Properties predicted by machine learning (not first-principles results).

Formula & Method & Interface energy [J/m^2] \\
\hline
NbH$_{2}$ on top of Si (001), with segregated Mg & ML-r2SCAN & 1.01 \\
La$_{5}$Si$_{3}$ on top of AlSb (110) & ML-r2SCAN & -0.69 \\
TaMoN on top of α-Ga$_{2}$O$_{3}$ (0001) & ML-r2SCAN & -2.09 \\
WIr$_{3}$ on top of 6H-SiC (000-1) & ML-r2SCAN & 1.08 \\
Mg on GaAs(001) & ML-r2SCAN & -0.18 \\
NbNi$_{3}$ on top of GaP (110) & ML-r2SCAN & 0.76 \\
MnSi on top of AlN (10-10) & ML-r2SCAN & 3.16 \\
PtGa$_{2}$ on top of GaN (10-10) & ML-r2SCAN & 1.44 \\
Ag$_{3}$Sb on top of AlAs (001) & ML-r2SCAN & 0.72 \\
TaAl$_{3}$ on top of Si (001), with segregated Sc & ML-r2SCAN & 0.91 \\
RhIn on top of InGaAs$_{2}$ (001) & ML-r2SCAN & 0.83 \\
ErSi on top of InAs (110) & ML-r2SCAN & -0.28 \\
YIr$_{2}$ on top of InAlAs$_{2}$ (001) & ML-r2SCAN & 0.42 \\
AuGa2 on AlSb(001) & ML-r2SCAN & 0.47 \\
YRh on top of AlGaSb$_{2}$ (001) & ML-r2SCAN & -0.19 \\
TaPt2 on AlGaSb2(001) & ML-r2SCAN & 0.45 \\
Hf$_{3}$Si$_{2}$ on top of SiGe (001) & ML-r2SCAN & 1.02 \\
Mn$_{3}$Si on top of SiGe (110) & ML-r2SCAN & 1.96 \\
NbCrN on top of CdZnTe$_{2}$ (001) & ML-r2SCAN & 0.31 \\
CoSi on top of AlN (000-1) & ML-r2SCAN & 2.45 \\
YRh$_{5}$ on top of CdTe (110) & ML-r2SCAN & -0.18 \\
V$_{3}$Pd on top of diamond (001) & ML-r2SCAN & 3.29 \\
ErGa$_{3}$ on top of InAlAs$_{2}$ (001) & ML-r2SCAN & -0.02 \\
WNi$_{4}$ on top of Si (111) & ML-r2SCAN & -0.75 \\